Estimates from a network trained on simulations for materials that may not exist (not simulated directly):

crystal & space group & functional & electronic part of the relative permittivity at the r²SCAN level \\
\hline
KLi2PTe4 & I-42m & ML-r²SCAN & 6.31 \\